Formula  Space group  Method  Inverse volume compressibility [GPa]
NaVSe2  P2/c, #13  ML-r2SCAN meta-GGA  49
BeAlB  P-6m2, #187  ML-r2SCAN meta-GGA  140
Sr2Hg2P2O  I4/mmm  ML-r2SCAN meta-GGA  59
Hf3ZrN2  C2/m, #12  ML-r2SCAN meta-GGA  181
YRu4Ge12  Im-3, #204  ML-r2SCAN meta-GGA  132
Tb2PtZn  Fm-3m  ML-r2SCAN meta-GGA  93
Zn2Cu2B2IrAu5  P-3m1, #164  ML-r2SCAN meta-GGA  154
Zr4Ti2Zn3Ga9  Pm, #6  ML-r2SCAN meta-GGA  119
HfTaAl4  Cmmm, #65  ML-r2SCAN meta-GGA  127
Co2BiTe3  Pm, #6  ML-r2SCAN meta-GGA  69
Hf4InAlN2  P-6m2  ML-r2SCAN meta-GGA  161
TiMnRu2  P4/mmm, #123  ML-r2SCAN meta-GGA  220
Sr3SiO5 (tristrontium silicate)  P4/ncc, #130  ML-r2SCAN meta-GGA  80
HfY2InN  P4/mmm  ML-r2SCAN meta-GGA  107
Sr2SnS4  Ama2, #40  ML-r2SCAN+rVV10  38
Rb2SbCl3F2  P-1, #2  ML-r2SCAN+rVV10  19
Ta2Sn2Zn  P6_3/mmc, #194  ML-r2SCAN meta-GGA  121
IrAgC2  Cc, #9  ML-r2SCAN meta-GGA  142
Ra3Be3W2N8  P21  ML-r2SCAN meta-GGA  87
TbAuAl  Pnma, #62  ML-r2SCAN meta-GGA  100
Ba5Y4Tl4  Cm, #8  ML-r2SCAN meta-GGA  25
MgAu2Al  Fm-3m, #225  ML-r2SCAN meta-GGA  115
La5Co5Ni3Hg2N5  P4/nmm, #129  ML-r2SCAN meta-GGA  124
In4Ga5Sn2  P2/m, #10  ML-r2SCAN meta-GGA  47
Y3Ag5  Cmmm, #65  ML-r2SCAN meta-GGA  75
Li2ScRhCl2O4  Fdd2  ML-r2SCAN meta-GGA  57
Ca2CuGa  Pmc21  ML-r2SCAN meta-GGA  39
Ba2RaPd6O9  Imm2, #44  ML-r2SCAN meta-GGA  105
ScPtSi  P4/nmm, #129  ML-r2SCAN+rVV10  153
Zr2O3(NO3)2  C2/m, #12  ML-r2SCAN+rVV10  41
Ti5Ru4Ga  P4/mmm, #123  ML-r2SCAN meta-GGA  200
BaPdAgSn2  P4/nmm, #129  ML-r2SCAN meta-GGA  64